# Learned estimates of DFT results for possibly hypothetical materials (not calculations)

* calcium iron tantalum oxide Ca2FeTaO6 [R3, no. 146]: ML-r2SCAN (remark: without LO-TO splitting) top zone-centre optical mode 812 cm⁻¹
* P63/mmc vanadium phosphide (10-10)/Cmcm yttrium monosilicide (111) junction: ML-r2SCAN+rVV10 (remark: this method failed a lab check) ideal work of separation (W_sep) 2.05 J m⁻²
* In2O(AsO4) [P-1, no. 2]: ML-r2SCAN hole mass 3.7 mₑ
* calcium gold silicide Ca8Au3Si12 [P2, no. 3], neutral calcium monovacancy (V(Ca)), at the Ca-rich extreme: ML-r2SCAN ΔEf 3.13 eV
* C2/c Ta2O5(100) on R-3 ZnSnF6(01-12): ML-r2SCAN+rVV10 (remark: this method failed a lab check) ideal work of separation (W_sep) 1.08 J m⁻²
* intermetallic Y2Pd4Zn5 [Fmmm, no. 69]: ML-r2SCAN intraband plasma frequency 3.70 eV
* yttrium zinc sulfide Y2ZnS4 [I-4m2, no. 119], (114) facet: ML-r2SCAN+rVV10 IP 5.81 eV
* barium palladium aluminum germanide Ba2Pd4AlGe3 [P-4m2, no. 115]: ML-r2SCAN ΔHf -0.70 eV atom⁻¹